Surrogate-model predictions

Crystal & Symmetry & Case & Theory & Result \\
\hline
α-quartz SiO2 & - & Cu_i-F_i pair & estimated HSE06 & binding energy (positive if they attract) (between neutral defects) 5.87 eV \\
α-BeO & - & complex of Zr occupying one Be site and the F_O substitutional defect at nearest-neighbour separation & ML-estimated HSE06 & pair binding energy at total charge -2 3.68 eV \\
cubic diamond (C) & - & B at a C site paired with an extra, interstitial Cl atom & ML-predicted HSE06 & fixed-charge binding energy (q = 0) 2.01 eV \\
zinc-blende GaAs & F-43m & nearest-neighbor pair of F at an As site and Al substituting for Ga & ML-HSE06 & binding energy for Al_Ga(0) + F_As(+2) → Al_Ga–F_As(+2) 0.35 eV \\
bulk hexagonal BN & - & Zn at a site normally held by B in the first coordination shell of Be on the B sublattice & surrogate HSE06 & binding energy for all-neutral constituents 1.1 eV \\
monoclinic HfO2 & - & Y on the Hf sublattice and Ag occupying one Hf site side by side & ML-estimated HSE06 & association energy for Ag_Hf(-3) + Y_Hf(-1) → Ag_Hf–Y_Hf(-4) -0.48 eV \\
ceria (CeO2) & Fm-3m & Al_Ce-Zr_Ce pair & ML-estimated HSE06 & binding energy for Al_Ce(+1) + Zr_Ce(0) → Al_Ce–Zr_Ce(+1) 0.51 eV \\
zinc-blende SiGe & - & complex of one Mg atom in place of a host Ge atom and substitutional N on the Ge site at nearest-neighbour separation, an ordered alloy & surrogate HSE06 & equilibrium binding energy at the conduction band's bottom 0.3 eV \\
cubic CaF2 & - & C_F-Cl_F pair & ML-estimated HSE06 & binding energy of the +1 complex 1.71 eV \\
wurtzite GaN & No. 186 & Cd-for-Ga substitution complexed with a vanadium interstitial & ML-estimated HSE06 & binding energy (energy released on pairing) for Cd$_{\mathrm{Ga}}$′ + vanadium$_{\mathrm{i}}^{•}$ -> (Cd$_{\mathrm{Ga}}$-vanadium$_{\mathrm{i}}$)$^{×}$ 0.95 eV \\
β-Ga2O3 & C2/m & Al on Ga's site next to N on O's site & surrogate HSE06 & fixed-charge binding energy for Al_Ga(0) + N_O(-1) → Al_Ga–N_O(-1) -0.24 eV \\
anatase TiO2 & - & Ba on Ti's site next to Cu on Ti's site & estimated HSE06 & binding energy (positive if they attract) (between neutral defects) 1.24 eV \\